Properties predicted by machine learning (not calculations)

Neutral V_O in triclinic disodium ditungstate (Na2W2O7) (#2) (O-rich growth conditions) was studied in ML-HSE, where its formation energy equals 4.85 eV.
the orthorhombic Na2SrBr4(001) surface (#62) (from the bulk band edges) was studied in ML-r²SCAN+rVV10, where its ionization energy equals 6.94 eV.
Within ML-r²SCAN, cubic HfMgAlFe2Ge2 (#225) is found to have an intraband plasma frequency of 2.39 eV.
ML ZrS3 in contact with WSi2(110) was studied in ML-r²SCAN+rVV10, where its unrelaxed work of separation W_sep equals 1.77 J/m².
Within ML-HSE, H_i in orthorhombic calcium hafnium oxide (CaHfO3) (#62) (remark: further charges may be stable) is found to have an E(+/0) - E_VBM of 4.63 eV.
monoclinic BaSr2Nb5S15 (#5) was studied in ML-r²SCAN, from the Fermi surface, where its ⟨ωp⟩ equals 0.98 eV.
Within ML-HSE06 with spin–orbit coupling, AlAs0.625Sb0.375/In0.4375Ga0.5625As0.75P0.25 on InP(001) (remark: this method failed a lab check) is found to have an Ev(AlAs0.625Sb0.375) - Ev(In0.4375Ga0.5625As0.75P0.25) of -0.06 eV.
Within ML-r²SCAN, tetragonal C2CdCu2 (#139) is found to have an estimated band-gap energy of 0.00 eV.
tetragonal Cu4ZrS4 (#121) was studied in ML-r²SCAN, where its formation energy equals -0.74 eV atom⁻¹.
Within ML-r²SCAN, rhombohedral NiCu2P (#160) is found to have an intraband plasma frequency of 5.47 eV.
Within an ML model of a dielectric-dependent hybrid with spin–orbit coupling, the K0.5Na0.5Ta0.25Nb0.75O3/Sr0.5Pb0.5ZrO3 heterojunction on a (001) La0.5Bi0.5In0.5Lu0.5O3 substrate (remark: this method failed a lab check) is found to have an Ec(Sr0.5Pb0.5ZrO3) - Ec(K0.5Na0.5Ta0.25Nb0.75O3) of 2.01 eV.
Within ML-r²SCAN, monoclinic ordered InGeSiAs0.25Sb0.75 (#8) is found to have an optical permittivity ε_opt of 15.3.
hexagonal Ba4Zn5Si4MoO20 (#173) (300 K) was studied in ML-r²SCAN, where its κ_lat without phonon-isotope scattering equals 1.12 W m-1 K-1.
Ba2NbN3 (Cmc21) was studied in ML-r²SCAN, where its optical permittivity ε_opt equals 5.60.
Within ML-r²SCAN, orthorhombic Cs3Au2 (#62) is found to have an estimated band-gap energy of 0.00 eV.
Within ML-r²SCAN, tetragonal K16O7(O2) (#139) is found to have a r2SCAN high-frequency relative permittivity of 2.93.